Machine-learning estimates, not calculations

ML-predicted HSE06 run on monoclinic HfO2 (space group P21/c), interstitial Mn next to a vacant Hf site finished: stabilization energy of the pair in v_Hf(-1) + Mn_i(+2) → v_Hf–Mn_i(+1) = 5.28 eV